A fitted model's guesses for known or invented materials (not simulated directly).

Calculations on a manganese electrode on amorphous alumina, with 4.5 O/nm² at the interface with ML-r²SCAN (remark: a learned potential made the glass) yield an unrelaxed work of separation of 2.02 J m-2. With ML-r²SCAN, we obtain for a ScV electrode on amorphous hafnium silicate (remark: a learned potential made the glass) an unrelaxed work of separation of 3.16 J m-2. Calculations on a crystalline Ti3CrN4 electrode on amorphous zirconia, with 7 O/nm² at the interface with ML-r²SCAN (remark: a learned potential made the glass) yield an unrelaxed work of separation of 4.48 J m-2. With ML-r²SCAN, we obtain for largely disordered Cd on amorphous HfSiO4 with 4.5 O/nm² between them (remark: a learned potential made the glass) an unrelaxed work of separation of 2.07 J m-2. Calculations on a PdNi electrode on amorphous zirconia with ML-r²SCAN (remark: a learned potential made the glass) yield an unrelaxed work of separation of 1.51 J m-2. Calculations on a crystalline TaW electrode on amorphous zirconia, with 2 O/nm² at the interface with ML-r²SCAN (remark: a learned potential made the glass) yield an unrelaxed work of separation of 3.59 J m-2. With ML-r²SCAN, we obtain for crystalline Zr3AlN4 on amorphous Al2O3 (remark: a learned potential made the glass) an unrelaxed work of separation of 1.90 J m-2. With ML-r²SCAN, we obtain for Fe3Al on amorphous HfSiO4 (remark: a learned potential made the glass) an unrelaxed work of separation of 1.37 J m-2. Calculations on a Bi3Co electrode on amorphous alumina, with 7 O/nm² at the interface with ML-r²SCAN (remark: a learned potential made the glass) yield an unrelaxed work of separation of 1.81 J m-2. Calculations on a crystalline VW electrode on amorphous hafnium silicate, with 4.5 O/nm² at the interface with ML-r²SCAN (remark: a learned potential made the glass) yield an unrelaxed work of separation of 1.72 J m-2. With ML-r²SCAN, we obtain for largely disordered Ta3Ca on amorphous HfO2 (remark: a learned potential made the glass) an unrelaxed work of separation of 3.81 J m-2. With ML-r²SCAN, we obtain for a largely disordered CdZr electrode on amorphous alumina, with 4.5 O/nm² at the interface (remark: a learned potential made the glass) an unrelaxed work of separation of 3.01 J m-2. With ML-r²SCAN, we obtain for Ru3Ni on amorphous ZrO2 (remark: a learned potential made the glass) an unrelaxed work of separation of 2.05 J m-2. With ML-r²SCAN, we obtain for a V3Ni electrode on amorphous alumina, with 7 O/nm² at the interface (remark: a learned potential made the glass) an unrelaxed work of separation of 2.01 J m-2. With ML-r²SCAN, we obtain for an AgNi electrode on amorphous hafnium oxide, with 4.5 O/nm² at the interface (remark: a learned potential made the glass) an unrelaxed work of separation of 2.41 J m-2. Calculations on a Ta3W electrode on amorphous hafnium oxide with ML-r²SCAN (remark: a learned potential made the glass) yield an unrelaxed work of separation of 3.40 J m-2. Calculations on a Ga3Pt electrode on amorphous hafnium oxide with ML-r²SCAN (remark: a learned potential made the glass) yield an unrelaxed work of separation of 0.94 J m-2. With ML-r²SCAN, we obtain for largely disordered BaW on amorphous Al2O3 (remark: a learned potential made the glass) an unrelaxed work of separation of 2.63 J m-2. With ML-r²SCAN, we obtain for a Cr3Hf electrode on amorphous alumina (remark: a learned potential made the glass) an unrelaxed work of separation of 3.08 J m-2. With ML-r²SCAN, we obtain for a crystalline OsW electrode on amorphous alumina, with 7 O/nm² at the interface (remark: a learned potential made the glass) an unrelaxed work of separation of 1.55 J m-2. Calculations on Ta3Zr on amorphous HfSiO4 with ML-r²SCAN (remark: a learned potential made the glass) yield an unrelaxed work of separation of 2.42 J m-2. Calculations on a NbPd electrode on amorphous zirconia with ML-r²SCAN (remark: a learned potential made the glass) yield an unrelaxed work of separation of 2.46 J m-2. With ML-r²SCAN, we obtain for a largely disordered Ir3La electrode on amorphous alumina (remark: a learned potential made the glass) an unrelaxed work of separation of 2.79 J m-2. Calculations on a Nb3Mo electrode on amorphous hafnium silicate with ML-r²SCAN (remark: a learned potential made the glass) yield an unrelaxed work of separation of 2.03 J m-2. Calculations on a BaBi electrode on amorphous hafnium oxide with ML-r²SCAN (remark: a learned potential made the glass) yield an unrelaxed work of separation of 1.73 J m-2. With ML-r²SCAN, we obtain for a Co3Zn electrode on amorphous zirconia (remark: a learned potential made the glass) an unrelaxed work of separation of 1.37 J m-2. With ML-r²SCAN, we obtain for a CaIn electrode on amorphous hafnium silicate (remark: a learned potential made the glass) an unrelaxed work of separation of 2.07 J m-2. Calculations on a Hf3Pd electrode on amorphous hafnium silicate with ML-r²SCAN (remark: a learned potential made the glass) yield an unrelaxed work of separation of 2.80 J m-2. With ML-r²SCAN, we obtain for a NbRu electrode on amorphous hafnium oxide (remark: a learned potential made the glass) an unrelaxed work of separation of 2.84 J m-2. With ML-r²SCAN, we obtain for a crystalline Zr3Mo electrode on amorphous silica (remark: a learned potential made the glass) an unrelaxed work of separation of 3.18 J m-2. With ML-r²SCAN, we obtain for a crystalline niobium carbide electrode on amorphous silica (remark: a learned potential made the glass) an unrelaxed work of separation of 0.87 J m-2. Calculations on an Al3W electrode on amorphous hafnium oxide with ML-r²SCAN (remark: a learned potential made the glass) yield an unrelaxed work of separation of 1.91 J m-2.